Calculated results with some random noise added

baddeleyite-type hafnium(IV) oxide, O-site N paired with O-site C; approximate HSE (remark: C_O–N_O(+7) may not be converged; the host may rearrange around C_O–N_O(+5); a level of C_O–N_O may be missing); transition level above valence band (+7/+5): 0.4 eV
4H-carborundum, interstitial H atom paired with Si-site Sc; approximate HSE (remark: at or just beyond a band edge in HSE06); transition level above valence band (+1/0): 0.48 eV